Estimates, from a fitted model

Columns: ML-estimated electron affinity EA [eV]; ML-estimated bandgap [eV]
BeSiAs2 is 4.1, 1.70
H6CSiNCl3 is 1.9, 5.86
SnBPH6S3 is 3.0, 3.03
H5GeCN2Cl3 is 3.2, 4.11
SrAg16Sn2Se13 is 4.3, 0.91
InAs0.07Sb0.93 [F-43m] is 4.6, 0.17
Ca15La2Se12S6 is 2.3, 3.14
Mg0.2Be0.8F2 is 1.9, 11.96
Na1.18K0.6O is 0.9, 3.31
BaCe6Te10 is 3.6, 1.06
Zn2O [Pn-3m] is 4.0, 1.85
Ca2MgSb2 is 2.6, 1.12
C6Cl5.25F0.75 is 3.1, 3.61
Si0.01Sn0.99Se2 is 5.2, 1.18
NaSr2Al(CN2)4 is 1.1, 4.29
Ga11As6P5 is 3.9, 1.97